monoclinic ordered Ge$_{0.4375}$Si$_{0.5625}$ (space group Pm, no. 6), substitutional Co impurity at the Ge site (Co$_{Ge}$) / ML-HSE06 (remark: further charges may be stable) / trap level E$_{t}$ − E$_{v}$ (0/-): 0.39 eV
tetragonal CuAlSnSe$_{4}$ (space group I-4, no. 82), substitutional As impurity at the Se site (As$_{Se}$) / ML-HSE06 (remark: further charges may be stable) / trap level E$_{t}$ − E$_{v}$ (0/-): 0.92 eV
cubic Si(SeO$_{3}$)$_{2}$ (space group Pa-3, no. 205), substitutional S impurity at the O site (S$_{O}$) / ML-r2SCAN with HSE06 band edges (remark: further charges may be stable) / trap level E$_{t}$ − E$_{v}$ (0/-): 5.26 eV
monoclinic Y$_{3}$ONS$_{2}$ (space group C2/m, no. 12), substitutional Cu impurity at the Y site (Cu$_{Y}$) / ML-r2SCAN with HSE06 band edges (remark: further charges may be stable) / trap level E$_{t}$ − E$_{v}$ (0/-): 1.20 eV
Ba2TaVO6 (space group I4/mmm), N on O's site / ML-r2SCAN with HSE06 band edges (remark: further charges may be stable) / trap level E$_{t}$ − E$_{v}$ (0/-): 1.23 eV
monoclinic CdPuN$_{2}$ (space group C2, no. 5), substitutional Ag impurity at the Cd site (Ag$_{Cd}$) / ML-HSE06 (remark: further charges may be stable) / trap level E$_{t}$ − E$_{v}$ (0/-): 0.44 eV
orthorhombic MgGa$_{2}$Te$_{2}$S$_{2}$ (space group Imma, no. 74), Mg-on-Ga antisite (Mg$_{Ga}$) / ML-HSE06 (remark: further charges may be stable) / trap level E$_{t}$ − E$_{v}$ (0/-): 0.19 eV
orthorhombic Ba$_{3}$ZrF$_{10}$ (space group Cmcm, no. 63), F monovacancy (V$_{F}$) / ML-r2SCAN with HSE06 band edges (remark: further charges may be stable) / trap level E$_{t}$ − E$_{v}$ (0/-): 8.23 eV
rhombohedral Li$_{8}$PbO$_{6}$ (space group R-3, no. 148), substitutional F impurity at the O site (F$_{O}$) / ML-HSE06 (remark: further charges may be stable) / trap level E$_{t}$ − E$_{v}$ (0/-): 3.39 eV
orthorhombic Sb$_{2}$S$_{3}$ (space group Pnma, no. 62), substitutional Sn impurity at the Sb site (Sn$_{Sb}$) / ML-HSE06 (remark: further charges may be stable) / trap level E$_{t}$ − E$_{v}$ (0/-): 0.46 eV
InGa3N4 (space group P3m1), Si on N's site / ML-HSE06 (remark: further charges may be stable) / trap level E$_{t}$ − E$_{v}$ (0/-): 1.34 eV
IrPS (space group P213), O on S's site / ML-HSE06 (remark: further charges may be stable) / trap level E$_{t}$ − E$_{v}$ (0/-): 2.64 eV
Zn3Te2Se (space group Cc), K on Zn's site / ML-r2SCAN+rVV10 with HSE06 band edges (remark: further charges may be stable) / trap level E$_{t}$ − E$_{v}$ (0/-): 0.21 eV
monoclinic Ba$_{2}$O(SO$_{4}$) (space group C2/m, no. 12), substitutional K impurity at the Ba site (K$_{Ba}$) / ML-r2SCAN with HSE06 band edges (remark: further charges may be stable) / trap level E$_{t}$ − E$_{v}$ (0/-): 1.39 eV
orthorhombic CaAlO(BO$_{3}$) (space group Ccc2, no. 37), substitutional Na impurity at the Ca site (Na$_{Ca}$) / ML-HSE06 (remark: further charges may be stable) / trap level E$_{t}$ − E$_{v}$ (0/-): 1.17 eV
SmOF (space group R-3m), Mg on Sm's site / ML-HSE06 (remark: further charges may be stable; 4f levels left out) / trap level E$_{t}$ − E$_{v}$ (0/-): 0.98 eV
orthorhombic Ca$_{2}$ZnO$_{3}$ (space group Cmc2$_{1}$, no. 36), substitutional N impurity at the O site (N$_{O}$) / ML-HSE06 (remark: further charges may be stable) / trap level E$_{t}$ − E$_{v}$ (0/-): 2.15 eV
cubic ordered In$_{1.5}$Ga$_{0.5}$O$_{3}$ (space group Ia-3, no. 206), substitutional Mg impurity at the Ga site (Mg$_{Ga}$) / ML-HSE06 (remark: further charges may be stable) / trap level E$_{t}$ − E$_{v}$ (0/-): 0.50 eV
orthorhombic GaTeCl (space group Pnnm, no. 58), Cl monovacancy (V$_{Cl}$) / ML-HSE06 (remark: further charges may be stable) / trap level E$_{t}$ − E$_{v}$ (0/-): 1.71 eV
ZnBeTh2N4 (space group I-4), N vacancy / ML-HSE06 (remark: further charges may be stable) / trap level E$_{t}$ − E$_{v}$ (0/-): 2.56 eV
CdGaPS (space group R3m), Pd on Cd's site / ML-DD-RSH-CAM (remark: further charges may be stable) / trap level E$_{t}$ − E$_{v}$ (0/-): 1.50 eV
cubic BaZrF$_{6}$ (space group Fm-3m, no. 225), substitutional O impurity at the F site (O$_{F}$) / ML-HSE06 (remark: further charges may be stable) / trap level E$_{t}$ − E$_{v}$ (0/-): 4.54 eV
monoclinic Mg$_{5}$CdS$_{6}$ (space group C2/m, no. 12), substitutional Ni impurity at the Mg site (Ni$_{Mg}$) / ML-r2SCAN with HSE06 band edges (remark: further charges may be stable) / trap level E$_{t}$ − E$_{v}$ (0/-): 2.46 eV
monoclinic BaSi$_{2}$O$_{5}$, substitutional C impurity at the O site (C$_{O}$) / ML-r2SCAN with HSE06 band edges (remark: further charges may be stable) / trap level E$_{t}$ − E$_{v}$ (0/-): 3.76 eV